# Neural-network predictions for possibly hypothetical materials

Task: estimate the ML-r2SCAN+rVV10 result for Fm$\bar{3}$m NaCl(100) grown on Ibam SiSe$_{2}$(110).
Answer: interfacial dipole shift 0.1 eV

Q: What does ML-r2SCAN+rVV10 give for P6$_{3}$/m Si$_{3}$N$_{4}$(11$\bar{2}$0) grown on Pm$\bar{3}$m TlCl(100)?
A: The interfacial dipole shift is 2.1 eV.

Q: What does ML-r2SCAN+rVV10 give for F$\bar{4}$3m CdS(110) grown on I4mm Pb$_{2}$ZrTiO$_{6}$(110) [perovskite (100)]?
A: The interfacial dipole shift is 1.0 eV.

Q: What does ML-r2SCAN+rVV10 give for Fm$\bar{3}$m AgBr(100) grown on C2/m As$_{2}$Te$_{3}$(001)?
A: The interfacial dipole shift is 0.7 eV.

Task: estimate the ML-r2SCAN+rVV10 result for I4/mmm Ca$_{4}$P$_{2}$O(001) grown on I$\bar{4}$2d SiO$_{2}$(110), coincidence cell 2.
Answer: interfacial dipole shift -3.0 eV

Q: What does ML-r2SCAN+rVV10 give for P4mm PbTiO$_{3}$(100) grown on I4/mmm Dy$_{2}$O$_{2}$Te(101)?
A: The interfacial dipole shift is 1.3 eV.

Q: What does ML-r2SCAN+rVV10 give for Fm$\bar{3}$m Cu(111) grown on P$\bar{3}$m1 Mg$_{3}$Nb$_{6}$O$_{11}$(0001)?
A: The interfacial dipole shift is 1.6 eV.

Q: What does ML-r2SCAN+rVV10 give for Fm$\bar{3}$m YB$_{12}$(100) grown on P6$_{3}$mc CdS(11$\bar{2}$0)?
A: The interfacial dipole shift is 0.0 eV.